Values estimated by a neural network for materials that may not exist:

Formula, Symmetry, Functional, Result
Al3LiP2Se2, #4, ML-DFT-HSE06, ion-clamped dielectric constant 5.75
TiHf5Ba6O18, #44, "ML-HSE06, on the structure from r2SCAN", ion-clamped dielectric constant 4.28
NbMg2Na3O6, #12, ML-DFT-r2SCAN, r2SCAN-calculated ε_inf 3.33
Ca5La4Si5Bi6O30, Cmc21, ML-DFT-r2SCAN, r2SCAN-calculated ε_inf 4.04
CoKF3, #62, ML-DFT-HSE06, ion-clamped dielectric constant 2.23
VCuSr2O6, #225, ML-DFT-r2SCAN, ion-clamped dielectric constant 12.3
AlReSi, #107, ML-DFT-r2SCAN, ion-clamped dielectric constant 17.1
Li2S, #225, ML-DFT-HSE06, ion-clamped dielectric constant 3.61
RaLaCrO4, I4mm, ML-DFT-HSE06, ion-clamped dielectric constant 4.57
Rh2O5W, #1, ML-DFT-HSE06, ion-clamped dielectric constant 9.3
In2Li2SiS6, #9, ML-DFT-HSE06, ion-clamped dielectric constant 4.60
ScAuZn2S4, #121, ML-DFT-r2SCAN, r2SCAN-calculated ε_inf 6.44
TlRb5Ge2S7, #15, ML-DFT-r2SCAN, r2SCAN-calculated ε_inf 3.82
FeNpHo7I14Cl2, #2, ML-DFT-HSE06, ion-clamped dielectric constant 5.05
ordered Mg0.25Cd0.75Te, #54, ML-r2SCANh, ion-clamped dielectric constant 6.26
YKSiS4, #4, ML-DFT-HSE06, ion-clamped dielectric constant 4.16
ZrSrF6, #225, ML-DFT-r2SCAN, ion-clamped dielectric constant 1.86
SrHfBr6, C2/m, ML-DFT-HSE06, ion-clamped dielectric constant 3.31
Cu2ZnGeS4, Pmn21, ML-r2SCAN and HSE06, ion-clamped dielectric constant 6.64
AlInMgO4, #91, ML-DFT-r2SCAN, ion-clamped dielectric constant 3.40
InHgCuTe3, #9, ML-DFT-r2SCAN, ion-clamped dielectric constant 13.9
C24H18CuN8O2, #2, "ML-HSE06, on the structure from r2SCAN+rVV10", high-frequency dielectric constant (HSE06) 2.99
H15C12SN2O2, P-1, ML-DFT-HSE06, ion-clamped dielectric constant 2.94
LaZnAsO, P4/nmm, ML-DFT-r2SCAN, ion-clamped dielectric constant 9.0